Estimated by a model fitted to DFT

When R-3m LiPb(11-20) with a P6/mmm YGa2(0001) overlayer is calculated with estimated r2SCAN+rVV10, the ideal work of separation is 1.7 J m-2.
We ran estimated r2SCAN+rVV10 on R-3m thallium(I) oxide (0001) with an Im-3m tungsten(100) overlayer (remark: this method failed a lab check: work of separation) and found that its ideal work of separation is 1.6 J m-2.
We ran estimated r2SCAN+rVV10 on Pnma strontium metatantalate (001) with a R-3m diyttrium carbide (10-14) overlayer (remark: this method failed a lab check: work of separation) and found that its ideal work of separation is 1.9 J m-2.
When I4/mcm Ta2Ni(211) on F-43m CdTe(110) is calculated with estimated r2SCAN+rVV10 (remark: this method failed a lab check: work of separation), the ideal work of separation is 2 J m-2.
We ran estimated r2SCAN+rVV10 on I-42d zinc tin arsenide (110) with a Fd-3m germanium(100) overlayer and found that its ideal work of separation is 1.3 J m-2.
When P-4m2 AlGaAs2(001) [zincblende (100)] with a Fm-3m terbium arsenide (100) overlayer is calculated with estimated r2SCAN+rVV10 (remark: this method failed a lab check: work of separation), the ideal work of separation is 1.1 J m-2.
When P63/mmc beryllium(10-11) with an I41md niobium arsenide (101) overlayer is calculated with estimated r2SCAN+rVV10, the ideal work of separation is 2.8 J m-2.
We ran estimated r2SCAN+rVV10 on R-3m RbLuSe2(10-11) with a P63/mmc strontium(10-11) overlayer (remark: this method failed a lab check: work of separation) and found that its ideal work of separation is 0.5 J m-2.
When F-43m aluminum arsenide (111)B with a P63/mcm Hf5Al3N(0001) overlayer is calculated with estimated r2SCAN+rVV10 (remark: this method failed a lab check: work of separation), the ideal work of separation is 2.6 J m-2.
When Ag(111) on PdSi(011) (MnP structure) is calculated with estimated r2SCAN+rVV10 (remark: this method has passed no lab check, and failed one on pairs that react), the ideal work of separation is 2.1 J m-2.
We ran estimated r2SCAN+rVV10 on P-31m PbSb2O6(10-11) on I41/a BaMoO4(101) and found that its ideal work of separation is 0.8 J m-2.
We ran estimated r2SCAN+rVV10 on R-3m RbDyS2(10-11) with a P4/mmm NbRu(111) overlayer (remark: this method failed a lab check: work of separation) and found that its ideal work of separation is 1.6 J m-2.